ML-HSE06 + SOC predicts that In0.8125Al0.1875As0.375P0.625/In0.25Al0.625Ga0.125Sb on GaSb(001) (remark: this method failed a lab check) has a valence-band offset (In₀.₈₁₂₅Al₀.₁₈₇₅As₀.₃₇₅P₀.₆₂₅ minus In₀.₂₅Al₀.₆₂₅Ga₀.₁₂₅Sb) of -0.61 eV.
ML-HSE06 + SOC gives Si₀.₁₂₅Ge₀.₈₇₅/Si₀.₄₀₆₂₅Ge₀.₅₉₃₇₅, pseudomorphic on Ge(001) (remark: this method failed a lab check) a valence-band offset (Si₀.₁₂₅Ge₀.₈₇₅ minus Si₀.₄₀₆₂₅Ge₀.₅₉₃₇₅) of 0.15 eV.
ML-HSE06 + SOC gives Hg₀.₀₆₂₅Cd₀.₉₃₇₅S/In₀.₇₅Al₀.₂₅P, pseudomorphic on InP(110) (remark: this method failed a lab check) a valence-band offset (Hg₀.₀₆₂₅Cd₀.₉₃₇₅S minus In₀.₇₅Al₀.₂₅P) of -0.82 eV.
ML-HSE06 + SOC gives In₀.₃₁₂₅Al₀.₆₈₇₅N/In₀.₀₆₂₅Al₀.₁₈₇₅Ga₀.₇₅N, pseudomorphic on In₀.₁₂₅Al₀.₈₇₅N(10−10) (remark: this method failed a lab check) a valence-band offset (In₀.₃₁₂₅Al₀.₆₈₇₅N minus In₀.₀₆₂₅Al₀.₁₈₇₅Ga₀.₇₅N) of 0.01 eV.
ML-HSE06 + SOC predicts that In₀.₅Ga₀.₅Sb/AlAs₀.₄₃₇₅Sb₀.₅₆₂₅, pseudomorphic on InP(001) (remark: this method failed a lab check) has a valence-band offset (In₀.₅Ga₀.₅Sb minus AlAs₀.₄₃₇₅Sb₀.₅₆₂₅) of 1.03 eV.
ML-HSE06 + SOC predicts that Al₀.₁₂₅Ga₀.₈₇₅N/In₀.₀₆₂₅Al₀.₈₁₂₅Ga₀.₁₂₅N, pseudomorphic on In₀.₃₇₅Ga₀.₆₂₅N(0001) (remark: this method failed a lab check) has a valence-band offset (Al₀.₁₂₅Ga₀.₈₇₅N minus In₀.₀₆₂₅Al₀.₈₁₂₅Ga₀.₁₂₅N) of 0.32 eV.
ML-HSE06 + SOC gives GaAs₀.₂₅Sb₀.₇₅/CdS, pseudomorphic on GaAs₀.₅Sb₀.₅(001) (remark: this method failed a lab check) a valence-band offset (GaAs₀.₂₅Sb₀.₇₅ minus CdS) of 1.98 eV.
ML-HSE06 + SOC predicts that In₀.₆₂₅Ga₀.₃₇₅P/In₀.₁₂₅Al₀.₃₁₂₅Ga₀.₅₆₂₅As₀.₈₁₂₅P₀.₁₈₇₅, pseudomorphic on GaAs(001) (remark: this method failed a lab check) has a valence-band offset (In₀.₆₂₅Ga₀.₃₇₅P minus In₀.₁₂₅Al₀.₃₁₂₅Ga₀.₅₆₂₅As₀.₈₁₂₅P₀.₁₈₇₅) of -0.21 eV.
ML-HSE06 + SOC predicts that In₀.₂₅Ga₀.₇₅As₀.₃₇₅Sb₀.₆₂₅/Hg₀.₃₁₂₅Mg₀.₆₈₇₅Se, pseudomorphic on GaSb(110) (remark: this method failed a lab check) has a valence-band offset (In₀.₂₅Ga₀.₇₅As₀.₃₇₅Sb₀.₆₂₅ minus Hg₀.₃₁₂₅Mg₀.₆₈₇₅Se) of 1.54 eV.
ML-HSE06 + SOC gives In₀.₅₆₂₅Al₀.₄₃₇₅As/Hg₀.₄₃₇₅Cd₀.₁₂₅Mg₀.₄₃₇₅Se, pseudomorphic on InAs₀.₉₃₇₅Sb₀.₀₆₂₅(110) (remark: this method failed a lab check) a valence-band offset (In₀.₅₆₂₅Al₀.₄₃₇₅As minus Hg₀.₄₃₇₅Cd₀.₁₂₅Mg₀.₄₃₇₅Se) of 0.72 eV.
ML-HSE06 + SOC gives In₀.₅Ga₀.₅As₀.₀₆₂₅Sb₀.₉₃₇₅/In₀.₁₂₅Al₀.₈₇₅As₀.₄₃₇₅Sb₀.₅₆₂₅, pseudomorphic on In₀.₇₅Al₀.₂₅As(001) (remark: this method failed a lab check) a valence-band offset (In₀.₅Ga₀.₅As₀.₀₆₂₅Sb₀.₉₃₇₅ minus In₀.₁₂₅Al₀.₈₇₅As₀.₄₃₇₅Sb₀.₅₆₂₅) of 0.85 eV.
ML-HSE06 + SOC gives Zn₀.₈₁₂₅Mg₀.₁₈₇₅Se/CdS₀.₉₃₇₅Te₀.₀₆₂₅, pseudomorphic on Hg₀.₃₁₂₅Cd₀.₆₈₇₅S(001) (remark: this method failed a lab check) a valence-band offset (Zn₀.₈₁₂₅Mg₀.₁₈₇₅Se minus CdS₀.₉₃₇₅Te₀.₀₆₂₅) of 0.22 eV.
ML-HSE06 + SOC predicts that Al0.125Ga0.875As0.5625Sb0.4375/GaAs on GaAs(001) (remark: this method failed a lab check) has a valence-band offset (Al₀.₁₂₅Ga₀.₈₇₅As₀.₅₆₂₅Sb₀.₄₃₇₅ minus GaAs) of 0.55 eV.
ML-HSE06 + SOC gives Zn₀.₇₅Cd₀.₂₅S₀.₇₅Te₀.₂₅/Hg₀.₁₂₅Zn₀.₆₂₅Mg₀.₂₅Se, pseudomorphic on GaAs(110) (remark: this method failed a lab check) a valence-band offset (Zn₀.₇₅Cd₀.₂₅S₀.₇₅Te₀.₂₅ minus Hg₀.₁₂₅Zn₀.₆₂₅Mg₀.₂₅Se) of 0.16 eV.
ML-HSE06 + SOC gives Si/Si₀.₈₁₂₅Ge₀.₁₈₇₅, pseudomorphic on Si₀.₂₅Ge₀.₇₅(001) (remark: this method failed a lab check) a valence-band offset (Si minus Si₀.₈₁₂₅Ge₀.₁₈₇₅) of -0.09 eV.
ML-HSE06 + SOC gives In₀.₉₃₇₅Ga₀.₀₆₂₅As/AlAs₀.₅₆₂₅P₀.₄₃₇₅, pseudomorphic on GaAs(001) (remark: this method failed a lab check) a valence-band offset (In₀.₉₃₇₅Ga₀.₀₆₂₅As minus AlAs₀.₅₆₂₅P₀.₄₃₇₅) of 1.01 eV.
ML-HSE06 + SOC gives In₀.₄₃₇₅Ga₀.₅₆₂₅As/In₀.₁₂₅Ga₀.₈₇₅As, pseudomorphic on GaAs(110) (remark: this method failed a lab check) a valence-band offset (In₀.₄₃₇₅Ga₀.₅₆₂₅As minus In₀.₁₂₅Ga₀.₈₇₅As) of 0.13 eV.
ML-HSE06 + SOC predicts that MgS₀.₉₃₇₅Se₀.₀₆₂₅/In₀.₃₁₂₅Al₀.₆₈₇₅As, pseudomorphic on Al₀.₆₈₇₅Ga₀.₃₁₂₅P(001) (remark: this method failed a lab check) has a valence-band offset (MgS₀.₉₃₇₅Se₀.₀₆₂₅ minus In₀.₃₁₂₅Al₀.₆₈₇₅As) of -2.33 eV.
ML-HSE06 + SOC gives In₀.₉₃₇₅Ga₀.₀₆₂₅As/In₀.₇₅Al₀.₂₅As₀.₁₂₅P₀.₈₇₅, pseudomorphic on InP(001) (remark: this method failed a lab check) a valence-band offset (In₀.₉₃₇₅Ga₀.₀₆₂₅As minus In₀.₇₅Al₀.₂₅As₀.₁₂₅P₀.₈₇₅) of 0.57 eV.
ML-HSE06 + SOC gives In₀.₄₃₇₅Ga₀.₅₆₂₅As/In₀.₇₅Al₀.₂₅As, pseudomorphic on In₀.₁₂₅Ga₀.₈₇₅As(001) (remark: this method failed a lab check) a valence-band offset (In₀.₄₃₇₅Ga₀.₅₆₂₅As minus In₀.₇₅Al₀.₂₅As) of 0.03 eV.
ML-HSE06 + SOC gives InAs₀.₁₈₇₅P₀.₈₁₂₅/Si₀.₃₁₂₅Ge₀.₆₈₇₅, pseudomorphic on InP(001) (remark: this method failed a lab check) a valence-band offset (InAs₀.₁₈₇₅P₀.₈₁₂₅ minus Si₀.₃₁₂₅Ge₀.₆₈₇₅) of -0.73 eV.
ML-HSE06 + SOC predicts that In0.3125Ga0.6875As0.3125Sb0.6875/AlSb on InAs(001) (remark: this method failed a lab check) has a valence-band offset (In₀.₃₁₂₅Ga₀.₆₈₇₅As₀.₃₁₂₅Sb₀.₆₈₇₅ minus AlSb) of 0.31 eV.
ML-HSE06 + SOC predicts that In₀.₆₂₅Ga₀.₃₇₅As₀.₅₆₂₅Sb₀.₄₃₇₅/Al₀.₃₁₂₅Ga₀.₆₈₇₅Sb, pseudomorphic on GaSb(110) (remark: this method failed a lab check) has a valence-band offset (In₀.₆₂₅Ga₀.₃₇₅As₀.₅₆₂₅Sb₀.₄₃₇₅ minus Al₀.₃₁₂₅Ga₀.₆₈₇₅Sb) of -0.14 eV.
ML-HSE06 + SOC predicts that In₀.₅₆₂₅Al₀.₄₃₇₅As₀.₆₈₇₅Sb₀.₃₁₂₅/GaSb, pseudomorphic on InAs(110) (remark: this method failed a lab check) has a valence-band offset (In₀.₅₆₂₅Al₀.₄₃₇₅As₀.₆₈₇₅Sb₀.₃₁₂₅ minus GaSb) of -0.56 eV.